Surrogate-model predictions

Task: estimate the ML-estimated r2SCAN result for diffusing Ba interstitials carrying total charge +2 in rhombohedral YOF.
Answer: migration barrier 2.07 eV

Task: estimate the ML-predicted HSE06 result for a complex of Y at a site normally held by In and a vacancy left by a missing In atom at nearest-neighbour separation in c-In2O3 (remark: shallow levels aren't counted).
Answer: E(+2/+1) − E_VBM 0.57 eV